compound	space group	theory	refractive index at 589 nm
KInAl$_2$At$_8$	I222	ML-r²SCAN shifted to the HSE06 gap+SOC	2.58
In$_4$Cu$_3$Ni$_4$AgSe$_{12}$	P2$_1$2$_1$2	ML-r²SCAN+rVV10 shifted to the HSE06 gap	3.64
C$_2$H$_{10}$F$_{10}$N$_2$Np$_2$	P-1	ML-r²SCAN+rVV10 shifted to the HSE06 gap	1.60
C$_{13}$H$_{12}$N$_4$O	P2$_1$	ML-r²SCAN+rVV10 shifted to the HSE06 gap	1.90
Sr$_3$BaPo$_4$	Cmmm	ML-r²SCAN shifted to the HSE06 gap+SOC	3.00
V$_4$In$_3$OF$_{13}$	P6$_5$	ML-r²SCAN+U shifted to the HSE06 gap	1.98
Tl$_4$FeIrO$_6$	C2	ML-r²SCAN+U shifted to the HSE06 gap	3.03
Na$_2$Sr$_6$In$_2$SiAs$_8$	Imm2	ML-r²SCAN+rVV10 shifted to the HSE06 gap	3.51
BaV(PO$_4$)$_2$	R3	ML-r²SCAN+U shifted to the HSE06 gap	1.88
Cd2SnSiP4	I-4	ML-r²SCAN shifted to the HSE06 gap	3.58
ZrTeSe$_4$	P2/m	ML-r²SCAN+rVV10 shifted to the HSE06 gap	4.89
CsAgIrOF$_5$	P2$_1$	ML-r²SCAN+rVV10 shifted to the HSE06 gap	2.04